# Predictions of a model fitted to DFT

Task: estimate the ML-DFT (r2SCAN) result for CdNb2O6 (space group R3) (remark: without LO-TO splitting).
Answer: highest phonon wavenumber at q = 0 (without LO–TO splitting) 889 cm^-1

Q: What does ML-DFT (r2SCAN) give for tetragonal Zn₃₂PoO₁₆S₁₅ (space group I4̄2d) (remark: without LO-TO splitting)?
A: The highest phonon wavenumber at q = 0 (without LO–TO splitting) is 528 cm^-1.

Q: What does ML-DFT (r2SCAN) give for orthorhombic distrontium germanide (space group Pnma) (remark: without LO-TO splitting)?
A: The highest phonon wavenumber at q = 0 (without LO–TO splitting) is 162 cm^-1.

Q: What does ML-r2SCANh give for triclinic CaInMgTaO₆ (space group P1̄) (remark: without LO-TO splitting)?
A: The highest phonon wavenumber at q = 0 (without LO–TO splitting) is 804 cm^-1.

Q: What does ML-r2SCANh give for rhombohedral Ra₂NH (space group R3̄m) (remark: without LO-TO splitting)?
A: The highest phonon wavenumber at q = 0 (without LO–TO splitting) is 625 cm^-1.

Task: estimate the ML-r2SCAN+U+rVV10 result for triclinic CuSeS₄ (space group P1̄) (remark: without LO-TO splitting).
Answer: highest phonon wavenumber at q = 0 (without LO–TO splitting) 489 cm^-1

Q: What does ML-r2SCAN+U give for CrSiO4 (space group Cmmm) (remark: without LO-TO splitting)?
A: The highest phonon wavenumber at q = 0 (without LO–TO splitting) is 852 cm^-1.

Task: estimate the ML-r2SCAN+U+rVV10 result for trigonal RbGaUCl₆ (space group P3̄1c) (remark: without LO-TO splitting).
Answer: highest phonon wavenumber at q = 0 (without LO–TO splitting) 290 cm^-1

Q: What does ML-DFT (r2SCAN) give for orthorhombic Fe₃(BO₃)₂ (space group Pnnm) (remark: without LO-TO splitting)?
A: The highest phonon wavenumber at q = 0 (without LO–TO splitting) is 1264 cm^-1.

Task: estimate the ML-r2SCAN+rVV10 result for triclinic Mg₅Al₆Ga₉As₅S₂₀ (space group P1) (remark: without LO-TO splitting).
Answer: highest phonon wavenumber at q = 0 (without LO–TO splitting) 467 cm^-1

Q: What does ML-r2SCAN+rVV10 give for orthorhombic GaCrS₃ (space group Pnma) (remark: without LO-TO splitting)?
A: The highest phonon wavenumber at q = 0 (without LO–TO splitting) is 408 cm^-1.

Task: estimate the ML-r2SCAN+U result for triclinic LaNi₂Mo₂F₁₆ (space group P1̄) (remark: without LO-TO splitting).
Answer: highest phonon wavenumber at q = 0 (without LO–TO splitting) 670 cm^-1